formula & symmetry & system & functional & k$_{L}$ (no isotope scattering) [W/mK] \\
\hline
Ba3(VO4)2 & R-3m & at 300 K & ML-r²SCAN & 1.1 \\